Estimates for ideal, clean interfaces

[ML-estimated r2SCAN+rVV10] K₂SiF₆(111) grown on AlN(11-20): work of separation = 0.4 J m-2
[ML-estimated r2SCAN+rVV10] RuO₂(101) grown on LaH₂(111): work of separation = 3.8 J m-2